{"formula": "amorphous SiO2–HfO2 dielectric stack incorporating a layer of Al–Tm–O with cation fractions of 50% Al and 50% Tm", "xc": "ML-r²SCAN", "remark": "a learned potential made the glass; this method failed a lab check; the HfO2 is largely crystalline", "V_t shift [V]": -0.090}
{"formula": "amorphous SiO2–HfO2 dielectric stack incorporating a layer of Po–In–O with cation fractions of 75% Po and 25% In", "xc": "ML-r²SCAN", "remark": "a learned potential made the glass; this method failed a lab check; the HfO2 is largely crystalline", "V_t shift [V]": -0.718}